Machine-learning estimates, not calculations

* silicon, nearest-neighbor pair of interstitial Mn and Ag on the Si site: surrogate HSE06 (remark: shallow levels aren't counted) transition level above valence band (+1/0) 0.33 eV
* ZB InP, single As atom replacing P and one Sr atom in place of a host In atom side by side: estimated HSE06 fixed-charge binding energy (q = +1) 0.21 eV
* HfSiO4 (I41/amd), P on the Si site next to Sr on the Si site: ML-estimated HSE06 (remark: shallow levels aren't counted) E(+1/0) − E_VBM 1.74 eV
* monoclinic HfO2, Sr substituting for Hf beside a Fe atom occupying a Hf site: ML-estimated HSE06 energy gain upon Fe_Hf(-1) + Sr_Hf(0) → Fe_Hf–Sr_Hf(-1) 1.07 eV
* monoclinic ZrO2, Se on O's site next to W on Zr's site: ML-predicted HSE06 (remark: shallow levels aren't counted) energy of the +4/+2 transition below the conduction band bottom 4.01 eV
* Al2O3, substitutional Fe on the Al sublattice diffusing with a Al vacancy with charge -2, θ-phase: ML-predicted r2SCAN migration barrier 2.8 eV
* tetragonal SrTiO3, complex of Si at a Sr site and a Li_i interstitial: ML-predicted HSE06 binding energy (positive if they attract) (Si_Sr(+2) + Li_i(+1) → Si_Sr–Li_i(+3)) 0.38 eV
* SnO2 (P42/mnm), interstitial Br diffusion, rutile, charge -1: surrogate HSE06 rate-limiting migration barrier 0.4 eV